Estimated by a model fitted to DFT

Calculations on high-temperature BaGeO3(001) grown on trigonal BaZnO2(10-10) with surrogate r2SCAN+rVV10 yield an interfacial work of separation of 1.16 J m-2. Calculations on tetragonal Sn(100) grown on cubic GaSb(111)A with surrogate r2SCAN+rVV10 (remark: this method failed a lab check: work of separation) yield an interfacial work of separation of 0.73 J m-2. Calculations on hexagonal Ru(10-11) grown on MgCu2-type ZrW2(111) with surrogate r2SCAN+rVV10 yield an interfacial work of separation of 6.24 J m-2. Calculations on tetragonal InGaAs2(100) [zincblende (110)] grown on cubic CuI(110) with surrogate r2SCAN+rVV10 yield an interfacial work of separation of 0.9 J m-2. With surrogate r2SCAN+rVV10, we obtain for R-3c NdAlO3(11-20) on R3m GeTe(11-20) an interfacial work of separation of 0.61 J m-2. Calculations on Cmcm CaTi2O4(001) on I41/amd YPO4(110) with surrogate r2SCAN+rVV10 (remark: this method failed a lab check: work of separation) yield an interfacial work of separation of 1.01 J m-2. Calculations on rhombohedral MoB2(10-14) grown on rhombohedral RbLaSe2(0001) with surrogate r2SCAN+rVV10 (remark: this method failed a lab check: work of separation) yield an interfacial work of separation of 0.53 J m-2. With surrogate r2SCAN+rVV10, we obtain for cubic SrHg(110) grown on tetragonal Ga2AsP(112) [zincblende (110)] (remark: this method failed a lab check: work of separation) an interfacial work of separation of 1.5 J m-2. Calculations on B2 NdZn(100) grown on orthorhombic LaAsTe(001) with surrogate r2SCAN+rVV10 (remark: this method failed a lab check: work of separation) yield an interfacial work of separation of 1.65 J m-2. Calculations on cubic PrH2(110) grown on orthorhombic ScGe2(010) with surrogate r2SCAN+rVV10 yield an interfacial work of separation of 1.95 J m-2. With surrogate r2SCAN+rVV10, we obtain for orthorhombic Nb2C(100) grown on D0a Cu3Al(100) an interfacial work of separation of 3.12 J m-2. Calculations on orthorhombic CrB(111) grown on NaCl-type TbAs(100) with surrogate r2SCAN+rVV10 yield an interfacial work of separation of 2.02 J m-2. Calculations on a Sr(111) coating on Pd2Si(11−21) with surrogate r2SCAN+rVV10 (remark: this method has passed no lab check, and failed one on pairs that react) yield an interfacial work of separation of 2.12 J m-2. Calculations on trigonal Ta2C(0001) grown on hexagonal AlB2(0001) with surrogate r2SCAN+rVV10 yield an interfacial work of separation of 6.62 J m-2. With surrogate r2SCAN+rVV10, we obtain for P-3m1 MgCl2(0001) on Ibam Ba2ZnAs2(110) an interfacial work of separation of 0.23 J m-2. Calculations on P-6m2 MoP(10-10) on R-3m LiRhO2(0001) with surrogate r2SCAN+rVV10 (remark: this method failed a lab check: work of separation) yield an interfacial work of separation of 0.77 J m-2.